Machine-learning estimates, not calculations

According to ML-estimated DFT-HSE06, Al on Zn's site next to Cu on Zn's site in zinc-blende ZnS (F-43m) has a binding energy (energy released on pairing) for EF at the CBM of 0.51 eV. According to surrogate DFT-HSE06, the (Mg_In–H_i) defect complex in CuAu-type InGaAs2 (an ordered alloy) has a binding energy (energy released on pairing) for Mg_In^{1-} + H_i^{1+} -> (Mg_In-H_i)^{0} of 0.54 eV. At the ML-estimated DFT-HSE06 level, the (As_O–C_O) defect complex in hexagonal lanthanum oxide (P-3m1) shows a binding energy (energy released on pairing) for As_O^{1-} + C_O^{2-} -> (As_O-C_O)^{3-} of 0 eV. At the ML-DFT-HSE06 level, Pt on Si's site next to interstitial Si in diamond cubic Si (Fd-3m) shows a binding energy (energy released on pairing) for neutral pair from neutral constituents of 2.51 eV. According to ML-DFT-HSE06, the (F_S–Mg_Mo) defect complex in molybdenite (molybdenum disulfide) (P63/mmc) has a binding energy (energy released on pairing) for F_S^{0} + Mg_Mo^{2-} -> (F_S-Mg_Mo)^{2-} of 1.92 eV. At the estimated DFT-HSE06 level, F at an interstitial site next to vanadium at an interstitial site in wurtzite gallium nitride (P63mc) shows a binding energy (energy released on pairing) for F_i^{1-} + vanadium_i^{1+} -> (F_i-vanadium_i)^{0} of 1.07 eV. According to ML-estimated DFT-HSE06, the (Cl_C–N_C) defect complex in 4H-silicon carbide (P63mc) has a binding energy (energy released on pairing) for Cl_C^{0} + N_C^{1+} -> (Cl_C-N_C)^{1+} of 0.28 eV. According to estimated DFT-HSE06, the (Se_O–V_Ti) defect complex in anatase titanium dioxide has a binding energy (energy released on pairing) for Se_O^{2+} + V_Ti^{1-} -> (Se_O-V_Ti)^{1+} of 3.69 eV.